A fitted model's guesses for possibly hypothetical materials (not calculations)

AlLiNa2P2 in Ibam, N incorporated on the P sublattice (N_P), in the growth that favours it most; ML-r2SCAN+rVV10 with HSE06 band edges (remark: further charges may be stable); formation energy with Fermi level in mid gap 1.32 eV
thallium(III) sulfide in P2_1/c, Tl vacancy (V_Tl); ML-r2SCAN+rVV10 with HSE06 band edges (remark: further charges may be stable); transition level above valence band (0/-1) 0.14 eV
AlIO6Sr in P312; ML-r²SCAN; static dielectric constant 8.4
S8SnZr4 in R-3m, (10-11) surface; ML-r²SCAN; surface energy 0.38 J/m2